# Predictions of a model fitted to DFT for known or invented materials

ML-r2SCAN+rVV10 run on (100) K₃NbS₄ surface [I-43m] finished: VBM depth below vacuum = 5.33 eV
ML-r2SCAN meta-GGA run on (20-1) AgPt(SO₄)₂ surface [C2/m], from the bulk band edges finished: VBM depth below vacuum = 7.35 eV
ML-r2SCAN meta-GGA run on GaInF6 [R-3], (10-14) surface, from the bulk band edges finished: VBM depth below vacuum = 11.36 eV
ML-HSE06 hybrid DFT run on Al₃O₄ [P2₁/c] finished: high-frequency dielectric constant = 3.31
ML-r2SCAN meta-GGA run on La₃O₄Cl [P4/mmm], at 300 K finished: isotopically pure lattice thermal conductivity = 4.1 W/m·K
ML-r2SCAN meta-GGA run on amorphous Cu54Si46 oxide (remark: a learned potential made the glass) finished: static relative permittivity = 7.15
ML-r2SCAN meta-GGA run on HgMoWSO₁₀ [P2], at 300 K finished: isotopically pure lattice thermal conductivity = 1.24 W/m·K
ML-DFT-LDA run on (010) HfSb₅ surface [Cmcm] finished: electron work function = 4.45 eV
ML-r2SCAN meta-GGA run on Gd₂Sr₂GeO₇ [P-42₁m], at 300 K finished: isotopically pure lattice thermal conductivity = 1.88 W/m·K
ML-r2SCAN+rVV10 run on amorphous Zn45Ge36W19 oxide (remark: a learned potential made the glass) finished: modulus of elasticity = 63 GPa
ML-r2SCAN with HSE06 band edges run on Nb₃Sb deposited on ZnO(000-1) (remark: this method failed a lab check) finished: ΦBn = 0.14 eV
ML-HSE06 hybrid DFT run on CdSr₂(BO₃)₂ [P-1] finished: estimated energy gap = 4.78 eV
ML-r2SCAN meta-GGA run on InFe₂Ni₄Sn₅ [P-42m] finished: Drude plasma frequency = 3.40 eV
ML-r2SCAN+rVV10 run on Sb₂OTe₂ [R-3m] finished: r2SCAN-BTE orientationally averaged lattice thermal conductivity at room temperature in the isotopically pure limit = 1.75 W/m·K
ML-r2SCAN with HSE06 band edges run on Sr₅Ge₂N₆ [C2/c], carbon replacing nitrogen (C_{N}) (remark: further charges may be stable) finished: E(+/0) - E_VBM = 0.35 eV
ML-r2SCAN+rVV10 run on MoO₂(101) [P4₂/mnm] deposited on CuInSe₂(110) [I-42d] (remark: this method failed a lab check) finished: work of separation (WoS) = 0.90 J/m2